## K2GeSe3 (P-1), F on the Se site (F_Se), optimal growth conditions for forming the defect
ML-r2SCAN+rVV10 with HSE06 band edges results
remark: further charges may be stable
formation energy with the Fermi level at midgap: 1.12 eV

## BL Ta3SiTe6
ML-r2SCAN+rVV10 results
remark: this method failed a lab check
work of separation W_sep: 0.362 J/m²

## Ag2WTe4O12 (C2/c)
ML-r²SCAN results
shear modulus: 19.5 GPa

## amorphous silicon-tellurium-sulfur (7 at.% Si, 4 at.% Te and 89 at.% S)
ML-r2SCAN+D3 results
remark: a learned potential made the glass
formation energy per atom (ΔEf): -0.08 eV per atom

## amorphous Si24.8Mg17.3O40N18
ML-r²SCAN results
remark: a learned potential made the glass
zero-frequency dielectric constant: 8.1

## Ga9Pd2Pt3Rh4(11-22) surface (P-3m1)
ML-r²SCAN results
E_surf: 1.14 J/m²

## CoIn2(211) surface (Fm-3m)
ML-GGA-PBEsol results
E_surf: 1.09 J/m²

## NaGaCr2O4 (I-42m), (102) surface, from the bulk band edges
ML-HSE results
VBM depth below vacuum: 4.66 eV

## Ca3Ag2Zn (Fd-3m)
ML-GGA-PBEsol results
shear modulus: 15.8 GPa

## Ta4BS5(11-1) surface (C2/m)
ML-r²SCAN results
r2SCAN-calculated hydrogen adsorption energy ΔE_H: -0.19 eV

## ScP on BeTe(110)
ML-r²SCAN results
specific interface energy γi: 0.41 J/m²

## Ir2P on GaN(0001)
ML-r2SCAN with HSE06 band edges results
remark: this method failed a lab check
Ec − EF at the interface: 0.93 eV

## Hf (P6/mmm), isolated Ti solute atom
ML-r²SCAN results
ΔH_sol (elemental solute reference): 0.21 eV

## LiWIn26P26 (Cm)
ML-r²SCAN results
average linear thermal expansivity at T = 300 K: 5.0 ×10⁻⁶ K⁻¹

## amorphous Co74Si13Ta13
ML-r²SCAN results
remark: a learned potential made the glass
formation energy per atom (E_form): -0.05 eV per atom

## tetragonal GeO2(100)/rhombohedral InGaZnO4(11-20)
ML-r2SCAN+rVV10 results
remark: this method failed a lab check
W_sep: 0.68 J/m²

## rhombohedral BaNiF6(10-10)/tetragonal CuAlTe2(001)
ML-r2SCAN+rVV10 results
remark: this method failed a lab check
W_sep: 1.41 J/m²

## DyPtTe (F-43m)
ML-r²SCAN results
shear modulus: 23.5 GPa

## amorphous Si78Ga22 oxynitride with 65% N
ML-r2SCAN+rVV10 results
remark: a learned potential made the glass
gravimetric density: 3.29 g cm⁻³

## MgMoAs2 (P63/mmc)
ML-HSE results
static dielectric constant: 21.8

## KCaP2 (P-62m), As on P's site
ML-HSE results
remark: further charges may be stable
acceptor ionization energy (0/1−): 1.20 eV

## amorphous zinc-germanium (15 at.% Zn and 85 at.% Ge)
ML-r2SCAN with HSE06's shift results
remark: a learned potential made the glass; this method failed a lab check
estimated Eg (Tauc): 0.50 eV

## CdIn2SiP4(110) surface (Pmn21)
an ML model of the study of adsorption in HSE06+D4 (starting from r2SCAN+rVV10's structures) results
ΔE_H* (HSE06+D4): 0.51 eV

## W3Tl on amorphous ZrO2
ML-r²SCAN results
remark: a learned potential made the glass; this method failed a lab check
effective work function: 4.16 eV

## Li5UCu4Pb2S9 (C2/m)
ML-r²SCAN results
static dielectric constant: 29.5

## amorphous P12.1Si11.8Ta6.4O69.7
ML-r2SCAN+rVV10 results
remark: a learned potential made the glass
gravimetric density: 3.47 g cm⁻³

## AlxGa1−xSb (x = 0.4375)/Al0.625Ga0.375As0.4375Sb0.5625, strained to GaP0.3125Sb0.6875 (001)
ML-HSE06 with spin–orbit coupling results
remark: this method failed a lab check
valence band offset ΔEv (positive if lower in Al0.625Ga0.375As0.4375Sb0.5625): 0.50 eV

## Zn3Ga4Pb2 (R3m), (02-21) surface
ML-r²SCAN results
WF: 4.10 eV

## Ba3HfSe5 (Cmc21), Sr on Ba's site
ML-DD-RSH-CAM results
remark: further charges may be stable
E(1+/0) - E_VBM: 0.26 eV

## CaMgNiN2 (C222)
ML-HSE results
estimated band gap Eg: 1.79 eV

## ZnSnO (P3m1)
ML-r2SCAN+rVV10 results
estimated band gap Eg: 0.00 eV

## CsMg4P3 (R-3m)
ML-r²SCAN results
high-frequency relative permittivity: 6.30